SrCu$_2$O$_3$ (space group Cmmm) by ML-DFT-r2SCAN → electron band mass 2.67 m_e
amorphous As38O48Te14 by ML-r2SCAN with HSE06's shift (remark: a learned potential made the glass; this method failed a lab check) → estimated Tauc optical gap 2.29 eV